Machine-learning estimates, not calculations

compound  system  theory  binding energy of the complex for neutral pair from neutral constituents (positive means attraction) [eV]
monoclinic hafnia  Sc_Hf-Si_Hf  estimated HSE06  0.68